# Learned estimates of DFT results for possibly hypothetical materials (not first-principles results)

non-crystalline Ti25.8Si5.5Ba3.1O65.6
functional: ML-r2SCAN+rVV10
remark: a learned potential made the glass
density: 3.83 g cm⁻³

amorphous In48Sb32Mg20 oxide
functional: ML-r2SCAN+rVV10
remark: a learned potential made the glass
density: 6.09 g cm⁻³

non-crystalline Al–Si–O–N (26.4 at.% Al, 11.9 at.% Si, 58.7 at.% O and 3.1 at.% N)
functional: ML-r2SCAN+rVV10
remark: a learned potential made the glass
density: 2.91 g cm⁻³

amorphous Al44Fe43Zr13 oxide
functional: ML-r2SCAN+rVV10
remark: a learned potential made the glass
density: 4.35 g cm⁻³